Approximate values from a learned model for real and hypothetical materials (not first-principles results)

ML-DFT (r2SCAN) predicts that SrY2Sn2 [P4/mbm] has a universal elastic anisotropy (AU) of 0.4.
ML-DFT (r2SCAN) gives V5AlGe2 [I4/mcm] a universal elastic anisotropy (AU) of 0.10.
ML-r²SCAN+rVV10 predicts that Ba5Bi2OSe [P4/mmm] has a universal elastic anisotropy (AU) of 0.26.
ML-DFT (r2SCAN) predicts that PrSc7Hf8N16 [C2/m] has a universal elastic anisotropy (AU) of 0.026.
ML-DFT (r2SCAN) predicts that Ca2Au2Ir3 [C2/m] has a universal elastic anisotropy (AU) of 0.8.
ML-r²SCAN+U gives CaNiF4 [C2/c] a universal elastic anisotropy (AU) of 0.7.
ML-DFT (r2SCAN) predicts that HfNbNGe [P-3m1] has a universal elastic anisotropy (AU) of 0.9.
ML-DFT (r2SCAN) predicts that TiPd5Al4 [P4/mmm] has a universal elastic anisotropy (AU) of 2.0.
ML-DFT (r2SCAN) predicts that CoPt2Sn4 [C2/m] has a universal elastic anisotropy (AU) of 0.9.
ML-r²SCAN+U gives MgNbVFeS2O13 [P-1] a universal elastic anisotropy (AU) of 0.7.
ML-DFT (r2SCAN) gives Ca8Cr7Sb8Pd [P-62m] a universal elastic anisotropy (AU) of 0.14.
ML-DFT (r2SCAN) predicts that La2MgAg4Zn3 [P-4m2] has a universal elastic anisotropy (AU) of 2.5.
ML-DFT (r2SCAN) gives Mg3Co5 [Cmmm] a universal elastic anisotropy (AU) of 2.0.
ML-r²SCAN+rVV10 predicts that Cu2ZrFe3 [C2/m] has a universal elastic anisotropy (AU) of 0.8.
ML-DFT (r2SCAN) gives Nb4Fe2Si5 [P-6] a universal elastic anisotropy (AU) of 0.17.
ML-DFT (r2SCAN) gives RuAsB [Pmn2_1] a universal elastic anisotropy (AU) of 0.5.
ML-DFT (r2SCAN) predicts that SrHgO2 [P6_322] has a universal elastic anisotropy (AU) of 1.7.
ML-r²SCAN+rVV10 predicts that Y4BiTe2 [Cmcm] has a universal elastic anisotropy (AU) of 1.0.
ML-DFT (r2SCAN) gives TiSiSe [Immm] a universal elastic anisotropy (AU) of 0.8.
ML-DFT (r2SCAN) gives TaW2Ru [F-43m] a universal elastic anisotropy (AU) of 0.15.
ML-DFT (r2SCAN) gives Ba2MgGe3Sn4 [P-4m2] a universal elastic anisotropy (AU) of 1.8.
ML-DFT (r2SCAN) gives CaLa2Au [P4mm] a universal elastic anisotropy (AU) of 0.3.
ML-DFT (r2SCAN) gives SrIn4CuPd [P4/mmm] a universal elastic anisotropy (AU) of 0.17.
ML-DFT (r2SCAN) predicts that MgTi2Mo [Fmmm] has a universal elastic anisotropy (AU) of 1.2.